ML estimates for materials that may not exist (not first-principles results).

In5Zn6 (C2/m, no. 12)
functional: ML-DFT (r2SCAN)
interband ε_2 at 3 eV: 7.19

La2PdPt2 (P4/mbm, no. 127)
functional: ML-DFT (r2SCAN)
interband ε_2 at 3 eV: 14.5

Y2Co3AgGe4 (P-4m2, no. 115)
functional: ML-DFT (r2SCAN)
interband ε_2 at 3 eV: 11.1

Ta3Zn3Ge (P6_3mc, no. 186)
functional: ML-DFT (r2SCAN)
interband ε_2 at 3 eV: 14.8